Estimated by a model fitted to DFT

{"compound": "Sn(110)/TbHg(100) interface", "method": "surrogate r2SCAN+rVV10", "work of separation [J/m²]": 2.41}
{"compound": "R-3m SmSI(0001) on F-43m InSb(111)A", "method": "surrogate r2SCAN+rVV10", "work of separation [J/m²]": 0.29}
{"compound": "AgMg(110) on ZrO2(101) (tetragonal zirconia structure)", "method": "surrogate r2SCAN+rVV10", "remark": "this method failed a lab check: a work of adhesion's change between two substrates", "work of separation [J/m²]": 0.96}
{"compound": "Bi2Te2Se(0001)/Bi2O2S(011) interface", "method": "surrogate r2SCAN+rVV10", "work of separation [J/m²]": 0.3}
{"compound": "F-43m InP(111)B on P63mc PbI2(0001) [4H polytype]", "method": "surrogate r2SCAN+rVV10", "work of separation [J/m²]": 0.16}
{"compound": "SnO(001)/BiOI(001) interface", "method": "surrogate r2SCAN+rVV10", "work of separation [J/m²]": 0.24}